# Output of a DFT surrogate for materials that may not exist (not calculations)

Within ML-r2SCAN+rVV10, a Ta(110)/RbDyO$_{2}$(0001) stack (remark: this method failed a lab check) is found to have a W$_{sep}$ of 0.4 J/m².

Within ML-r2SCAN+rVV10, a La$_{2}$SiO$_{5}$(010)/AlAs(111)A stack (remark: this method failed a lab check) is found to have a W$_{sep}$ of 1.3 J/m².

P-43m Cu3TaS4(110) on Ia-3 Y2O3(110) was studied in ML-r2SCAN+rVV10 (remark: this method failed a lab check), where its W$_{sep}$ equals 1.1 J/m².

a MgI$_{2}$(0001)/Fe$_{4}$N(111) stack was studied in ML-r2SCAN+rVV10 (remark: this method failed a lab check), where its W$_{sep}$ equals 0.6 J/m².

Within ML-r2SCAN+rVV10, C2/m SrBi2O4(100) on I4mm BaSrTi2O6(110) [perovskite (100)] (remark: this method failed a lab check) is found to have a W$_{sep}$ of 0.9 J/m².

Within ML-r2SCAN+rVV10, I-42d AgAlSe2(101) on Fm-3m MgO(100) (remark: this method failed a lab check) is found to have a W$_{sep}$ of 0.6 J/m².

Within ML-r2SCAN+rVV10, a Pd$_{20}$Te$_{7}$(01-12)/BAs(110) stack (remark: this method failed a lab check) is found to have a W$_{sep}$ of 1.8 J/m².

Within ML-r2SCAN+rVV10, a BaMg$_{2}$Sb$_{2}$(0001)/BiOF(001) stack (remark: this method failed a lab check) is found to have a W$_{sep}$ of 0.7 J/m².